# Values estimated by a neural network for real and hypothetical materials (not simulated directly)

We ran ML-hybrid DFT (HSE06) on BaSrVMoO<sub>6</sub> in Pc, No. 7 and found that its predicted VBM–CBM gap is 1.06 eV.
When ordered Hf<sub>0.25</sub>Ti<sub>0.75</sub>O<sub>2</sub> in P2/c, No. 13 is calculated with ML-hybrid DFT (HSE06), the predicted VBM–CBM gap is 4.35 eV.
We ran ML-DD-r2SCANH on Na<sub>2</sub>GeN<sub>2</sub> in I4/mmm, No. 139 and found that its predicted VBM–CBM gap is 3.77 eV.
When CaP<sub>2</sub>O<sub>4</sub> in C222<sub>1</sub>, No. 20 is calculated with ML-hybrid DFT (HSE06), the predicted VBM–CBM gap is 4.00 eV.
When Fr<sub>2</sub>AlF<sub>5</sub> in Pmmm, No. 47 is calculated with ML-hybrid DFT (HSE06), the predicted VBM–CBM gap is 7.94 eV.
When NiMnP4O12 in Cm is calculated with ML-hybrid DFT (HSE06), the predicted VBM–CBM gap is 4.93 eV.
We ran ML-evGW0 on Na<sub>4</sub>TeO<sub>5</sub> in I4, No. 79 and found that its predicted VBM–CBM gap is 5.37 eV.
We ran ML-G0W0 with spin-orbit coupling on BiSi<sub>2</sub>Se<sub>6</sub> in P2<sub>1</sub>/c, No. 14 and found that its predicted VBM–CBM gap is 2.04 eV.